crystal	symmetry	system	functional	remark	result
O5 S2 Tb2 Ti2	#139	F incorporated on the S sublattice (F_S), in the growth that favours it most	ML-r2SCAN with HSE06 band edges	further charges may be stable	formation energy with Fermi level in mid gap -0.48 eV
ordered Ba0.5Sr0.5ZrO3(712) surface	#44	-	an ML model of the study of adsorption in HSE06+D4 (starting from r2SCAN's structures)	-	adsorption energy of H by HSE06+D4 0.69 eV
Mn1 N4 W1 Zn2	#121	-	ML-r2SCANh	-	electronic permittivity 6.61
Ga2AsSb(001) contacted by ScZn	-	-	ML-r2SCAN meta-GGA	-	interface energy -0.55 J/m²
Si–As–Te–Se glass (24 at.% Si, 19 at.% As, 29 at.% Te and 28 at.% Se)	-	-	ML-r2SCAN+D3	a learned potential made the glass	formation energy -0.11 eV/atom
As1 Fe4 K3 P3 Sn1(103) surface	#129	-	ML-r2SCAN+rVV10	-	work function 3.26 eV
diamond(111) contacted by Ni3Sn4	-	-	ML-r2SCAN meta-GGA	-	interface energy 3.67 J/m²
As1 La1 P4	#11	at 300 K	ML-r2SCAN meta-GGA	-	isotopically pure lattice thermal conductivity 4.4 W/(m K)
Na3PdSc3S8	R-3m	-	ML-r2SCAN meta-GGA	-	formation energy -1.63 eV per atom
MgAl2O4(110) [Fd-3m]/AgIn5Se8(001) [P-42m] heterostructure	-	-	ML-r2SCAN+rVV10 with HSE06 band edges	-	valence offset (film less substrate) -1.93 eV
As–Te–S glass (8 at.% As, 35 at.% Te and 57 at.% S)	-	-	ML-r2SCAN+D3	a learned potential made the glass	formation energy 0.05 eV/atom
As1 Ca1 Li3 O8 Te1	#12	-	ML-r2SCAN meta-GGA	-	mean lattice thermal conductivity with one isotope of each element at 300 K by the Boltzmann equation in r2SCAN 5.4 W/(m K)
Au1 I7 Pb2(010) surface	#2	-	ML-r2SCAN+rVV10	-	surface energy 0.19 J/m²
Rb2 Te4 Tl1 U1	#10	-	ML-r2SCAN+rVV10	-	plasma frequency 1.31 eV
Cu5 Na1	#191	-	ML-r2SCAN meta-GGA	-	mean linear thermal expansion at 300 K 17.5 ppm/K
O6 Te1 Tl2 Zr1(01-12) surface	#146	-	ML-r2SCAN+U+rVV10	-	surface energy 0.64 J/m²
Y in W at 400 K	-	-	ML-r2SCAN meta-GGA	-	free energy of segregation to grain boundaries -1.85 eV
Ge8 Ni7 Pt1	#2	-	ML-r2SCAN meta-GGA	-	estimated band gap 0.00 eV
Zr0.56Ti0.23Ta0.21Ox glass	-	-	ML-r2SCAN meta-GGA	a learned potential made the glass	static dielectric constant 23.7
Ba2SrWO6	P3m1	-	ML-HSE06 hybrid DFT	-	estimated band gap 4.44 eV
amorphous Mo39Si39Co15H7 at 2.272 g/cm³	-	-	ML-r2SCAN+rVV10	a learned potential made the glass	formation energy -0.03 eV/atom
Pb2 Pd1(110) surface	#140	-	ML-RPBE	-	adsorption energy of H by RPBE 0.08 eV
RbScTe3S23	Pmmn	-	ML-r2SCAN+rVV10	-	hole mass 2.92 m_e
B2 La1 Ti1 Tl1	#146	-	ML-r2SCAN meta-GGA	-	formation energy -0.44 eV per atom